Estimates for ideal, clean interfaces

ML-estimated r²SCAN+rVV10 predicts that Fm-3m GeTe(100) on Pna21 BiInO3(110) has a work per unit area to separate the interface into two free surfaces of 0.6 J/m^2.